Estimated by a model fitted to DFT

Crystal; Functional; Remark; Result
Cu2GeTe3(010) (Imm2) deposited on HgI2(001) (P4_2/nmc); ML-r2SCAN+rVV10; this method failed a lab check: work of separation; work of interfacial separation 0.25 J m-2
LaMg(110) (Pm-3m) deposited on Cd(10-10) (P6_3/mmc); ML-r2SCAN+rVV10; -; work of interfacial separation 1.75 J m-2
NiB(111) (Cmcm) deposited on CuBSe2(101) (I-42d); ML-r2SCAN+rVV10; this method failed a lab check: work of separation; work of interfacial separation 1.3 J m-2
YSb(100) (Fm-3m) deposited on BN(0001) (P6_3/mmc); ML-r2SCAN+rVV10; this method failed a lab check: work of separation; work of interfacial separation 0.3 J m-2
TiSe2(0001) (P-3m1) deposited on ZrO2(101) (P4_2/nmc); ML-r2SCAN+rVV10; this method failed a lab check: work of separation; work of interfacial separation 0.49 J m-2
Fm-3m Cu(111) on F-43m ZrCoBi(110); ML-r2SCAN+rVV10; this method failed a lab check: work of separation; work of interfacial separation 2.52 J m-2
Os(0001) on V-ended V2AlC(0001) (211 MAX structure); ML-r2SCAN+rVV10; this method has passed no lab check, and failed one on pairs that react; work of separation (WoS) 6.23 J m-2
Ni2Si(101) (Pnma) deposited on ZnCr2O4(110) (Fd-3m); ML-r2SCAN+rVV10; this method failed a lab check: work of separation; work of interfacial separation 1.89 J m-2
Pd3B(001) (Pnma) deposited on Ti2AlN(0001) (P6_3/mmc); ML-r2SCAN+rVV10; -; work of interfacial separation 4.6 J m-2
RuB2(100) (Pmmn) deposited on Co2MnGe(111) (Fm-3m); ML-r2SCAN+rVV10; -; work of interfacial separation 4.35 J m-2
Sr2Nb5O9(001) (P4/mmm) deposited on BaBiO3(111) (C2/m); ML-r2SCAN+rVV10; this method failed a lab check: work of separation; work of interfacial separation 2.57 J m-2
LaNbO4(010) (C2/c) deposited on ThCu2P2(10-11) (P-3m1); ML-r2SCAN+rVV10; -; work of interfacial separation 0.99 J m-2